formula  symmetry  method  absorption threshold for vertical transitions at α = 1 μm⁻¹ [eV]
InCl3  #148  ML-r2SCAN+U+rVV10 shifted to the HSE06 gap  5.00
Y2BeMnO6  P21/c  ML-r2SCAN+U shifted to the HSE06 gap  4.03